Rough figures, taken from calculations and perturbed at random

approximate HSE06 predicts that a single O vacancy in the first coordination shell of substitutional Ca on the Zr site in monoclinic ZrO2 [P21/c] has a binding energy for E_F pinned at mid-gap of 1.47 eV.